Surrogate-model predictions

ML-predicted r²SCAN+rVV10 run on P63/mmc Pt2B(0001) on Pbca HfO2(001) (remark: this method failed a lab check: work of separation) finished: ideal work of separation = 1.18 J/m^2
ML-predicted r²SCAN+rVV10 run on Pb(111) on O-ended PdCoO2(0001) (delafossite structure) (remark: this method has passed no lab check, and failed one on pairs that react) finished: ideal work of separation = 2.47 J/m^2
ML-predicted r²SCAN+rVV10 run on I4/mcm Ta2Si(112) on P63/mmc Tb(0001) finished: ideal work of separation = 3.48 J/m^2
ML-predicted r²SCAN+rVV10 run on tetragonal Zr3GeO8(001)/orthorhombic ScAlN2(010) [wurtzite (10-10)] finished: ideal work of separation = 2.09 J/m^2
ML-predicted r²SCAN+rVV10 run on tetragonal NbTe4(110)/monoclinic Ga2Se3(010) (remark: this method failed a lab check: work of separation) finished: ideal work of separation = 0.36 J/m^2
ML-predicted r²SCAN+rVV10 run on monoclinic AlNbO4(001)/orthorhombic V2MoO8(010) finished: ideal work of separation = 1.43 J/m^2
ML-predicted r²SCAN+rVV10 run on Immm Nb3B4(101) on P21/m TaS3(10-1) finished: ideal work of separation = 2.27 J/m^2
ML-predicted r²SCAN+rVV10 run on cubic TiRu(110)/cubic Yb(100) finished: ideal work of separation = 2.64 J/m^2
ML-predicted r²SCAN+rVV10 run on cubic TiN(100)/orthorhombic SiB3(100) (remark: this method failed a lab check: work of separation) finished: ideal work of separation = 2.76 J/m^2
ML-predicted r²SCAN+rVV10 run on trigonal Mg3Nb6O11(11-20)/rhombohedral InF3(10-14) finished: ideal work of separation = 2.44 J/m^2
ML-predicted r²SCAN+rVV10 run on orthorhombic Ir2Si(100)/orthorhombic VB(001) finished: ideal work of separation = 5.2 J/m^2
ML-predicted r²SCAN+rVV10 run on cubic LaNi2(111)/orthorhombic HfSi2(010) finished: ideal work of separation = 3.21 J/m^2
ML-predicted r²SCAN+rVV10 run on cubic ScAs(100)/tetragonal AlGaAs2(100) [zincblende (110)] (remark: this method failed a lab check: work of separation) finished: ideal work of separation = 1.05 J/m^2
ML-predicted r²SCAN+rVV10 run on cubic NbRh3(100)/cubic LaZn(110) finished: ideal work of separation = 3.82 J/m^2
ML-predicted r²SCAN+rVV10 run on P63/mmc AuSn(10-11) on P-3m1 CaMg2Sb2(0001) (remark: this method failed a lab check: work of separation) finished: ideal work of separation = 1.23 J/m^2
ML-predicted r²SCAN+rVV10 run on cubic Au(110)/cubic YbPd(110) finished: ideal work of separation = 2.79 J/m^2